Machine-learning estimates for possibly hypothetical materials.

According to ML-r²SCAN, the (111) surface plane of zinc indium oxide (ZnInO₃) [#14] (from the bulk band edges) has an IP of 6.52 eV. According to ML-HSE, the (11-20) surface plane of lanthanum indate (LaInO₃) [#194] (from the bulk band edges) has an IP of 6.34 eV. At the ML-HSE level, the C₁₅H₁₃ClN₄O₂ (1-11) surface [#2] (from the bulk band edges) shows an IP of 6.09 eV. According to ML-HSE, the (110) surface of Cs2CuHgCl6 [I4/mmm] (from the bulk band edges) has an IP of 7.30 eV. According to ML-HSE, the C₂H₇NiO₈P (001) surface [#14] (from the bulk band edges) has an IP of 8.05 eV. At the ML-HSE level, the ZnIn₂SiN₄ (010) surface [#31] (from the bulk band edges) shows an IP of 5.78 eV. At the ML-r2SCAN+U level, the Rb₂Sn(SeO₄)₂·6H₂O (100) surface [#14] (from the bulk band edges) shows an IP of 7.14 eV. According to ML-HSE, the In₃SbSe₂S (110) surface [#31] (from the bulk band edges) has an IP of 5.62 eV. At the ML-HSE level, the (110) surface plane of strontium tungstate (SrWO₄) [#88] (from the bulk band edges) shows an IP of 8.38 eV. At the ML-HSE level, the Fr₄Cs₂Li₃Ga₃F₁₈ (0001) surface [#164] (from the bulk band edges) shows an IP of 8.00 eV. According to ML-HSE, the monoclinic Gd₄Al₂O₉ (011) surface (from the bulk band edges) has an IP of 6.84 eV. According to ML-HSE, the (001) surface of Sr3Te4O11 [P-1] (from the bulk band edges) has an IP of 5.96 eV. At the ML-HSE level, the (015) surface plane of barium cerate (BaCeO₃) [#62] (from the bulk band edges) shows an IP of 6.17 eV. At the ML-HSE level, the (210) surface of AlNbO4 [F-43m] (from the bulk band edges) shows an IP of 9.21 eV. According to ML-HSE, the BaGeV₂O₈ (0001) surface [#164] (from the bulk band edges) has an IP of 6.19 eV. According to ML-HSE, the (101) surface of Sr2HfS4 [I4/mmm] (from the bulk band edges) has an IP of 5.40 eV. At the ML-r²SCAN level, the ScMnAsO (101) surface [#129] (from the bulk band edges) shows an IP of 3.85 eV. At the ML-r²SCAN level, the (010) surface plane of hafnium germanate (HfGeO₄) [#65] (from the bulk band edges) shows an IP of 7.96 eV. At the ML-r²SCAN level, the (0001) surface plane of radium zirconium oxide (Ra₂Zr₇O₁₆) [#148] (from the bulk band edges) shows an IP of 6.05 eV. At the ML-HSE level, the (10-11) surface of Sb(N3)3 [R-3] (from the bulk band edges) shows an IP of 7.27 eV. According to ML-r²SCAN, the chalcopyrite magnesium germanium arsenide (001) surface (from the bulk band edges) has an IP of 5.30 eV. At the ML-r2SCAN+rVV10 level, the C₁₂H₂₄HgI₂O₆ (100) surface [#12] (from the bulk band edges) shows an IP of 5.47 eV. According to ML-HSE, the (100) surface of GeS2 [Ibam] (from the bulk band edges) has an IP of 6.99 eV. At the ML-r²SCAN level, the YTiSbO₆ (2-1-12) surface [#149] (from the bulk band edges) shows an IP of 7.70 eV. According to ML-HSE, the (0001) surface plane of calcium tantalum oxide (Ca₅Ta₄O₁₅) [#164] (from the bulk band edges) has an IP of 6.52 eV. According to ML-HSE, the CaLaFeMoO₆ (211) surface [#4] (from the bulk band edges) has an IP of 4.66 eV. According to ML-HSE, the (100) surface plane of rubidium chromate (Rb₂CrO₄) [#62] (from the bulk band edges) has an IP of 6.82 eV. According to ML-r2SCAN+rVV10, the Ag₂GeO₂F₄ (20-1) surface [#12] (from the bulk band edges) has an IP of 7.70 eV. At the ML-HSE level, the CdSbAsO₆ (10-12) surface [#163] (from the bulk band edges) shows an IP of 9.11 eV. At the ML-r²SCAN level, the Cs₂TeF₆ (11-20) surface [#186] (from the bulk band edges) shows an IP of 6.56 eV. According to ML-r2SCAN+rVV10, the (010) surface of LiTlThTe3 [Cmcm] (from the bulk band edges) has an IP of 4.65 eV. At the ML-HSE level, the (21-30) surface plane of nickel scandium oxide (NiScO₂) [#194] (from the bulk band edges) shows an IP of 4.47 eV.